Estimates from a network trained on simulations.

Si5W8O22 (P63/m) was studied in ML-r2SCAN+U, where its hole DOS effective mass equals 9.3 m₀.

Within ML-r2SCAN+rVV10, Rb2TlI3 (Immm) is found to have a hole DOS effective mass of 4.7 m₀.